Approximate values from a learned model for materials that may not exist:

Within ML-r²SCAN, the Pt1 Ru5 (201) surface (space group No. 12) is found to have a WF of 4.86 eV.